K0.5Na0.5TaO3/Ba0.5Sr0.5Hf0.25Ti0.75O3 on LaScO3(001) by an ML model of a dielectric-dependent hybrid + SOC (remark: this method failed a lab check) → VBO (K0.5Na0.5TaO3 − Ba0.5Sr0.5Hf0.25Ti0.75O3) -0.15 eV
orthorhombic LiH8N3 (C222_1) by ML-r²SCAN+rVV10 → effective hole mass 6.2 mₑ
Al0.125Ga0.875As0.0625P0.9375/Al0.5625Ga0.4375As interface grown on GaP(001) by ML-HSE06 + SOC (remark: this method failed a lab check) → CBO (Al0.5625Ga0.4375As − Al0.125Ga0.875As0.0625P0.9375) -0.23 eV
CsRb2Li2AtO6 (P-1) by ML-DFT (r2SCAN) → effective hole mass 8.9 mₑ
amorphous S7Sb11Se65Si17 by ML-r²SCAN+D3 (remark: a learned potential made the glass) → form. energy -0.26 eV per atom
tetragonal VMoAs2OsPd3W (P4/mmm) by ML-DFT (r2SCAN) → ωp 3.78 eV
cubic CdS (110)/Sr3Sn2O7 (100) by ML-r²SCAN+rVV10 with HSE06 band edges → VBO (CdS − Sr3Sn2O7) 1.00 eV
Sc5Ni4Rh (P-3m1), (0001) surface by ML-DFT (r2SCAN) → work function 3.22 eV